Estimates for ideal, clean interfaces

Compound & Functional & Remark & Work per unit area to separate the interface into two free surfaces [J/m^2] \\
\hline
NdCd(110)/TaON(100) junction & estimated r²SCAN+rVV10 & this method failed a lab check: work of separation & 1.77 \\
Cu2MgSiS4(010)/BaSiO3(001) junction & estimated r²SCAN+rVV10 & - & 0.42 \\
PdHg(101)/In(101) junction & estimated r²SCAN+rVV10 & - & 1.72 \\
Ni3Sn4(100)/Ti2O3(01-12) junction & estimated r²SCAN+rVV10 & - & 1.79 \\